Surrogate-model predictions

A pair made of a vacant hafnium site and germanium at the hafnium position in HfZrO₄ (space group Pc) (an ordered alloy) was studied in estimated DFT-HSE06, where its binding energy (positive if they attract) (between neutral defects) equals 0.73 eV.
A pair made of a sodium interstitial defect and cadmium at the gallium position in wurtzite GaN (space group P6₃mc) was studied in ML-DFT-HSE06, where its binding energy (positive if they attract) (Cd_Ga(-1) + Na_i(+1) → Cd_Ga–Na_i(0)) equals 0.63 eV.
Within ML-estimated DFT-HSE06, a vacancy of C next to interstitial K in C (space group Fd-3m) is found to have a binding energy (positive if they attract) (v_C(-2) + K_i(+1) → v_C–K_i(-1)) of 7.03 eV.
A pair made of yttrium at the titanium position and indium at the titanium position in anatase TiO₂ (space group I4₁/amd) was studied in ML-estimated DFT-HSE06, where its binding energy (positive if they attract) (In_Ti(-1) + Y_Ti(+1) → In_Ti–Y_Ti(0)) equals 0.37 eV.
A pair made of a hydrogen interstitial defect and a beryllium interstitial defect in monoclinic HfO₂ (space group P2₁/c) was studied in ML-DFT-HSE06, where its binding energy (positive if they attract) (Fermi level at the conduction band's bottom) equals 0.03 eV.
Within ML-DFT-HSE06, a pair made of a lithium interstitial defect and a vacant molybdenum site in molybdenite (MoS₂) (space group P6₃/mmc) is found to have a binding energy (positive if they attract) (Fermi level at the valence band's top) of 0.61 eV.
Within ML-predicted DFT-HSE06, a pair made of phosphorus at the germanium position and arsenic at the germanium position in zinc blende SiGe (an ordered alloy) is found to have a binding energy (positive if they attract) (As_Ge(+1) + P_Ge(+1) → As_Ge–P_Ge(+2)) of -0.33 eV.
A pair made of a vacant gallium site and silver at the gallium position in β-Ga₂O₃ (space group C2/m) was studied in ML-estimated DFT-HSE06, where its binding energy (positive if they attract) (Ag_Ga(+1) + v_Ga(+1) → Ag_Ga–v_Ga(+2)) equals 1.17 eV.
Within ML-estimated DFT-HSE06, Ba on W's site next to a vacancy of Se in 2H-WSe2 (space group P63/mmc) is found to have a binding energy (positive if they attract) (Ba_W(0) + v_Se(0) → Ba_W–v_Se(0)) of 1.79 eV.
A pair made of phosphorus at the silicon position and iron at the silicon position in alpha-quartz SiO₂ (space group P3₂21) was studied in ML-estimated DFT-HSE06, where its binding energy (positive if they attract) (Fe_Si(-1) + P_Si(-1) → Fe_Si–P_Si(-2)) equals -0.04 eV.
A pair made of tellurium at the oxygen position and scandium at the aluminum position in sapphire (Al₂O₃) was studied in surrogate DFT-HSE06, where its binding energy (positive if they attract) (Sc_Al(0) + Te_O(0) → Sc_Al–Te_O(0)) equals 0.39 eV.
Within ML-DFT-HSE06, P on Si's site next to Se on Si's site in 4H-SiC (space group P63mc) is found to have a binding energy (positive if they attract) (between neutral defects) of 0.47 eV.